These calculated values have been blurred a little, so none is exact

α-quartz germanium dioxide, N_O–N_O; approximate HSE06; transition level above valence band (+1/0) 3.08 eV
β-Si3N4 (space group P63/m), Mg on Si's site next to Ti on Si's site; approximate HSE06; binding energy (positive if they attract) (Mg_Si(-1) + Ti_Si(0) → Mg_Si–Ti_Si(-1)) -0.05 eV
zinc-blende indium phosphide, H_i–N_P; approximate HSE06; binding energy (positive if they attract) (N_P(0) + H_i(+1) → N_P–H_i(+1)) 1.28 eV
c-silicon, C_i–S_Si; approximate HSE06 (remark: S_Si–C_i(0) can rearrange into a lower defect; S_Si–C_i(0) has rearranged away from the named sites; S_Si–C_i can rearrange into a lower defect); binding energy (positive if they attract) (S_Si(0) + C_i(0) → S_Si–C_i(0)) 2.75 eV
hexagonal La2O3 (space group P-3m1), Si on La's site next to Si on La's site; approximate HSE06; binding energy (positive if they attract) (Fermi level at mid-gap) -0.32 eV
B3 aluminum arsenide, V_As–O_As; approximate HSE06 (remark: the host may rearrange around O_As–v_As(0); the host may rearrange around O_As–v_As(-1); O_As–v_As can rearrange into a lower defect); transition level below conduction band (0/-1) 0.65 eV
cubic indium oxide, C_O–Al_In; approximate HSE06 (remark: Al_In–C_O(+6) may not be converged); transition level above valence band (+6/+4) 1.27 eV
zinc-blende cadmium telluride, F interstitial migration, q=-1; approximate r2SCAN; migration barrier (in all three dimensions) 1.14 eV